Approximate values: calculated results with some random noise added.

Based on approximate r2SCAN, the E(Ga site, bulk In0.25Ga0.75N) − E(main interface site) for interfacial Mn occupying Ga or In lattice sites in the In0.25Ga0.75N/GaN(0001) heterostructure (2.85 × 10¹⁴ atoms per square centimeter) (remark: a nearly equal site gives another shift) is estimated at about -0.10 eV.
In approximate r2SCAN, the substitutional impurity energy in the bulk of the silicon, referenced to the principal interfacial site associated with In in place of Ge or Si at the interface of Si0.5Ge0.5 on Si(001) (1.69×10¹⁴ per cm²) (remark: the alloy is an ordered stand-in) is about 0.29 eV.
Property: relative energy when substituting for As in the first GaAs atomic layer (main interface site = 0); system: phosphorus substituted for arsenic at the interface of AlAs grown on GaAs(001) (1.56 × 10¹⁴ atoms per square centimeter); approximate r2SCAN value: about 0.05 eV.
The value we adopt for the approximate r2SCAN solute energy measured from the principal interface site (substitutional for As, third GaAs atomic plane) of Te in place of As at the interface of Al0.5Ga0.5As on GaAs(001) (1.56×10¹⁴ per cm²) is about 0.0 eV.
If approximate HSE06 is used for substitutional Tl on Ge or Si sites at the Ge/Si0.25Ge0.75(001) interface (1.59 × 10¹⁴ atoms per square centimeter) (remark: the alloy is an ordered stand-in), the resulting site energy w.r.t. the main interface site (substitutional, 1st Ge atomic layer) is 0.03 eV.
Turning to interfacial Bi occupying As or P lattice sites in the In0.5Ga0.5P/GaAs(001) heterostructure (1.56 × 10¹⁴ atoms per square centimeter), the approximate r2SCAN energy change on moving the impurity from the main interface site to the P site in the second atomic layer of In0.5Ga0.5P amounts to about 0.1 eV.
Property: E_rel (substitutional, Si atomic layer 2, main interface site = 0); system: the Ge/Si(111) heterojunction with Cl incorporated interstitially at the interface (1.95 × 10¹⁴ atoms per square centimeter) (remark: another sort of site lies lower); approximate r2SCAN value: about -0.4 eV.
Here the E_rel (substitutional, Si atomic layer 2, main interface site = 0) for Ga substituting for Ge or Si at the Ge/Si(001) heterointerface (1.69 × 10¹⁴ atoms per square centimeter) is given by approximate r2SCAN as 0.39 eV.
